Estimates from a network trained on simulations for possibly hypothetical materials (not calculations)

formula  space group  system  theory  energy to exchange two nearby atoms [eV]
Zn6Cu5Ni9O20  P3m1  Cu and Ni on each other's sites, charge: 0  ML-r2SCAN  -0.03
Ta3VO8  Cm, #8  V and Ta on each other's sites, charge: 0  ML-r2SCAN  -0.04
BeMoO4  P2/c  Be and Mo on each other's sites, charge: 0  ML-r2SCAN  3.59
CaAl2Sn2  P-3m1, #164  Al and Sn on each other's sites, charge: 0  ML-r2SCAN  1.24
SiS2 (silicon disulfide)  I-42d, #122  Si and S on each other's sites, charge: 0  ML-r²SCAN+rVV10  5.50
Zr4AgAuC2  Amm2, #38  Zr and C on each other's sites, charge: 0  ML-r2SCAN  5.82
Ag3SbO4  C2/c  Ag and Sb on each other's sites, charge: 0  ML-r2SCAN  3.36
BiTaO4  Pbcn  Bi and Ta on each other's sites, charge: 0  ML-r2SCAN  2.42